# Estimates from a network trained on simulations

ML-r²SCAN gives Sr5Ir3O12 (P-62m) a shear modulus of 59 GPa.

ML-r2SCAN+rVV10 predicts that the Sb_Ba + Ba_Sb antisite pair in BaSb<sub>2</sub> (P2<sub>1</sub>/m) (charge: 0) has an energy to exchange two nearby atoms of 2.51 eV.

ML-r2SCAN+rVV10 predicts that CdO(100) (Fm-3m) on top of NiGe(001) (Pnma), fit 3 (remark: this method failed a lab check) has a work of separation of 1.54 J/m².

ML-r2SCAN+rVV10 predicts that HfC(100) (Fm-3m) on top of Na<sub>3</sub>P(0001) (P6<sub>3</sub>/mmc) (remark: this method failed a lab check) has a work of separation of 0.62 J/m².

ML-r2SCAN+rVV10 with HSE06 band edges predicts that the SnF<sub>3</sub>(111) (Fm-3m)/Cu<sub>2</sub>CdSiTe<sub>4</sub>(103) (I-42m) interface has a valence offset (film less substrate) of -2.45 eV.

an ML model of a dielectric-dependent hybrid+SOC gives the β-AlIn<sub>x</sub>Ga<sub>1−x</sub>O<sub>3</sub> (x = 0.25)–β-(Al<sub>x</sub>In<sub>1−x</sub>)<sub>2</sub>O<sub>3</sub> (x = 0.75) heterointerface (substrate: β-Al<sub>0.75</sub>Ga<sub>1.25</sub>O<sub>3</sub>(001)) (remark: this method failed a lab check) an electron barrier from the first layer into the second of 0.24 eV.

ML-r2SCAN+rVV10 predicts that Tc(10-10) (P6<sub>3</sub>/mmc) on top of InSe(0001) (R3m) (remark: this method failed a lab check) has a work of separation of 1.52 J/m².

ML-HSE06 gives Tc<sub>4</sub>Si<sub>7</sub> (P-4c2) an estimated band gap of 1.18 eV.

ML-r2SCAN+rVV10 predicts that P6/mmm ScB2(10-11) on I41md TaP(001) (remark: this method failed a lab check) has a work of separation of 4.19 J/m².

ML-r²SCAN predicts that CoAu<sub>7</sub>Pd<sub>8</sub> (Cm) has an estimated band gap of 0.00 eV.

ML-r²SCAN gives BaZr(PO4)2 (Cmme) an electron effective mass of 2.71 m_e.

ML-r²SCAN predicts that ordered ZrSn<sub>0.5</sub>Si<sub>1.5</sub> (Pmmn) has an estimated band gap of 0.00 eV.

ML-r2SCAN+rVV10 predicts that NiGe(001) (Pnma) on top of GeSe(100) (Pnma), fit 2 (remark: this method failed a lab check) has a work of separation of 0.91 J/m².

ML-r2SCAN with HSE06 band edges predicts that antisite Y on the Ho sublattice in DyY<sub>6</sub>HoO<sub>12</sub> (P-1) (remark: further charges may be stable; 4f levels left out) has a transition level above valence band (0/-1) of 5.60 eV.

ML-r2SCAN+D3 gives amorphous As57S43 (remark: a learned potential made the glass) an estimated gap without tail states of 1.78 eV.

ML-r²SCAN gives the (001) surface of Ca2MnO4 (P4122) a surface energy of 1.06 J/m2.